Machine-learning estimates, not calculations

compound & case & functional & association energy for Ca_Ga(-1) + C_i(+1) → Ca_Ga–C_i(0) [eV] \\
\hline
alpha-GaN & 1NN complex of the Ca-on-Ga substitution with the C interstitial & ML-estimated HSE06 & 1.02 \\